Estimates from a network trained on simulations for possibly hypothetical materials.

[ML-r2SCAN+rVV10 with HSE06 band edges] BaBi₂O₄ (space group C2/m, monoclinic), palladium replacing bismuth (remark: further charges may be stable): trap level E_t − E_v (+/0) = 1.16 eV
[ML-r2SCAN+rVV10 with HSE06 band edges] AgAlSe₂ (space group I4̄2d, tetragonal), selenium self-interstitial (remark: further charges may be stable): trap level E_t − E_v (+/0) = 0.43 eV
[ML-r2SCAN with HSE06 band edges] La₂Hf₂O₇ (space group C2/m, monoclinic), cobalt replacing hafnium (remark: further charges may be stable): trap level E_t − E_v (+/0) = 1.38 eV
[ML-hybrid DFT (HSE06)] MgSn₂O₅ (space group Cmcm, orthorhombic), antimony replacing tin (remark: further charges may be stable): trap level E_t − E_v (+/0) = 3.59 eV
[ML-r2SCAN with HSE06 band edges] NaCuZr₂F₁₁ (space group P1̄, triclinic), fluorine vacancy defect (remark: further charges may be stable): trap level E_t − E_v (+/0) = 3.67 eV
[ML-DD-RSH-CAM] Rb2SrZn2S4 (space group C2/m), Cl on S's site (remark: further charges may be stable): trap level E_t − E_v (+/0) = 3.86 eV
[ML-hybrid DFT (HSE06)] LaTa₃O₉ (space group C2/m, monoclinic), chlorine replacing oxygen (remark: further charges may be stable): trap level E_t − E_v (+/0) = 3.83 eV
[ML-hybrid DFT (HSE06)] AgAlS₂ (space group I4̄2d, tetragonal), sulfur-on-aluminum antisite defect (remark: further charges may be stable): trap level E_t − E_v (+/0) = 0.66 eV
[ML-DD-RSH-CAM] HgZnS₂ (space group Pmn2₁, orthorhombic), interstitial hydrogen (remark: further charges may be stable): trap level E_t − E_v (+/0) = 1.86 eV
[ML-DD-RSH-CAM] Li₂₂HfZrSb₁₀ (space group P2₁/m, monoclinic), zirconium-on-antimony antisite defect (remark: further charges may be stable): trap level E_t − E_v (+/0) = 0.40 eV
[ML-r2SCAN with HSE06 band edges] FrSbS₂ (space group C2/c, monoclinic), sulfur self-interstitial (remark: further charges may be stable): trap level E_t − E_v (+/0) = 0.36 eV
[ML-DD-RSH-CAM] calcium ferrite-type SrIn₂O₄, strontium-on-indium antisite defect (remark: further charges may be stable): trap level E_t − E_v (+/0) = 1.01 eV